Machine-learning estimates, not calculations

I41md TaAs(103) on Fm-3m Ac(111) | ML-r2SCAN+rVV10 | W$_{sep}$: 2.44 J m-2
I41/amd CaCrO4(101) on F-43m ZnTe(110) | ML-r2SCAN+rVV10 | W$_{sep}$: 0.29 J m-2
cubic YIr$_{2}$(111)/trigonal TiS$_{2}$(0001) interface | ML-r2SCAN+rVV10 (remark: this method failed a lab check: work of separation) | W$_{sep}$: 2.43 J m-2
orthorhombic MoGe$_{2}$(101)/AlB2-type ThNi$_{2}$(0001) interface | ML-r2SCAN+rVV10 | W$_{sep}$: 3.9 J m-2
Fm-3m TiN(100) on I4/mcm CsN3(112) | ML-r2SCAN+rVV10 (remark: this method failed a lab check: work of separation) | W$_{sep}$: 1.12 J m-2
face-centered cubic Au(100)/α-Ti$_{3}$SiC$_{2}$(0001) interface | ML-r2SCAN+rVV10 | W$_{sep}$: 4.44 J m-2
P41212 SiO2(001) on P2/c ScTaO4(110) | ML-r2SCAN+rVV10 | W$_{sep}$: 2.21 J m-2
anti-ThCr2Si2-type La$_{2}$BiO$_{2}$(101)/face-centered cubic Pb(100) interface | ML-r2SCAN+rVV10 | W$_{sep}$: 0.85 J m-2
cubic SrHg(110)/face-centered cubic Pt(111) interface | ML-r2SCAN+rVV10 | W$_{sep}$: 3.11 J m-2
F-43m AlP(110) on Pnma NdGaO3(110) | ML-r2SCAN+rVV10 | W$_{sep}$: 1.57 J m-2
cubic ZnSe(110)/rhombohedral NaInSe$_{2}$(01$\bar{1}$2) interface | ML-r2SCAN+rVV10 | W$_{sep}$: 0.5 J m-2
cubic TiC(100)/cubic Ir(100) interface | ML-r2SCAN+rVV10 | W$_{sep}$: 3.87 J m-2
orthorhombic Ti$_{3}$B$_{4}$(001)/orthorhombic inverse perovskite Sr$_{3}$SiO(010) interface | ML-r2SCAN+rVV10 (remark: this method failed a lab check: work of separation) | W$_{sep}$: 1.14 J m-2
rhombohedral B$_{6}$P(01$\bar{1}$2)/orthorhombic Ge$_{2}$ON$_{2}$(100) interface | ML-r2SCAN+rVV10 | W$_{sep}$: 3.47 J m-2
Pnma CaZrO3(001) on Pa-3 PtP2(110) | ML-r2SCAN+rVV10 | W$_{sep}$: 1.4 J m-2
orthorhombic RuB$_{2}$(110)/rhombohedral perovskite LaCuO$_{3}$(10$\bar{1}$4) interface | ML-r2SCAN+rVV10 | W$_{sep}$: 4.48 J m-2
orthorhombic PrScO$_{3}$(001)/tetragonal InGaP$_{2}$(112) [zincblende (110)] interface | ML-r2SCAN+rVV10 | W$_{sep}$: 1.36 J m-2
cubic RuAl(110)/tetragonal Ta$_{2}$B(211) interface | ML-r2SCAN+rVV10 | W$_{sep}$: 5.1 J m-2
Fe2P-type Pd$_{2}$Si(0001)/orthorhombic SrZnO$_{2}$(001) interface | ML-r2SCAN+rVV10 (remark: this method failed a lab check: work of separation) | W$_{sep}$: 1.75 J m-2
monoclinic MgWO$_{4}$(110)/tetragonal TeO$_{2}$(100) interface | ML-r2SCAN+rVV10 | W$_{sep}$: 0.98 J m-2
hexagonal GaS(0001)/orthorhombic KO(111) interface | ML-r2SCAN+rVV10 | W$_{sep}$: 0.26 J m-2
Pt(001) on BaO-ended BaTiO3(001) (cubic perovskite structure) | ML-r2SCAN+rVV10 (remark: this method failed a lab check: a work of adhesion's change between two substrates) | W$_{sep}$: 0.93 J m-2
P63/mmc Ho(10-10) on P4/mmm BaNb4O6(001) | ML-r2SCAN+rVV10 | W$_{sep}$: 2.57 J m-2
rhombohedral CuGaO$_{2}$(11$\bar{2}$0)/cubic Si(100) interface | ML-r2SCAN+rVV10 | W$_{sep}$: 1.65 J m-2